| compound | symmetry | case | method | result |
|---|---|---|---|---|
| LaRh2B2 (lanthanum rhodium boride) | Fddd | (111) slab | ML-RPBE | RPBE adsorption energy of C 2.23 eV |
| ordered Sc3In1.5Al0.5(010) surface | P2_1/m | - | ML-r2SCAN meta-GGA | E_ads(O) from r2SCAN -3.75 eV |
| CaZnFe14Ni7 intermetallic | Pmm2 | (001) slab | an ML model of the study of adsorption in HSE06 (starting from r²SCAN's structures) | hybrid-DFT (HSE06) adsorption energy for *H -0.58 eV |
| Mg7Li2Si2 (magnesium lithium silicide) | C2/m | (11-1) slab | ML-RPBE | RPBE adsorption energy of H -0.21 eV |
| FeNiRhPd intermetallic | Pmmm | (111) slab | ML-RPBE | RPBE adsorption energy of OH -0.03 eV |
| Sr3Zr2O7 (strontium zirconium oxide) | I4/mmm | (001) slab | ML-RPBE | RPBE adsorption energy of C 4.49 eV |
| Ni2Ga2Ge (nickel gallium germanide) | P-3m1 | (11-20) slab | an ML model of the study of adsorption in HSE06 (starting from r²SCAN's structures) | hybrid-DFT (HSE06) adsorption energy for *O 0.74 eV |
| Ni5Bi2 intermetallic | C2/c | (22-1) slab | ML-r2SCAN meta-GGA | E_ads(O) from r2SCAN 0.50 eV |
| ZrTaN2 | P4/mmm | (001) surface | ML-RPBE | RPBE adsorption energy of N -0.10 eV |
| ScMgCo4B4 (scandium magnesium cobalt boride) | Cmmm | (001) slab | ML-r2SCAN meta-GGA | E_ads(H) from r2SCAN -0.87 eV |
| LiCoAl2 intermetallic | Fm-3m | (111) slab | ML-r2SCAN meta-GGA | E_ads(S) from r2SCAN -2.44 eV |
| Cu3IrRh3S9Y13(13-4) surface | P1 | - | ML-RPBE | RPBE adsorption energy of H -0.61 eV |
| Ni5Pt intermetallic | P-62m | (11-21) slab | ML-r2SCAN meta-GGA | E_ads(C) from r2SCAN 2.04 eV |
| FeAl32Sb31 (iron aluminum antimonide) | I23 | (211) slab | an ML model of the study of adsorption in HSE06 (starting from r²SCAN's structures) | hybrid-DFT (HSE06) adsorption energy for *F -1.59 eV |
| CuNi3Pt2N6 (copper nickel platinum nitride) | Pmma | (011) slab | ML-RPBE | RPBE adsorption energy of CO -1.09 eV |
| PdPt2Ag12Au21 | P-3m1 | (0001) surface | ML-RPBE | RPBE adsorption energy of H 0.19 eV |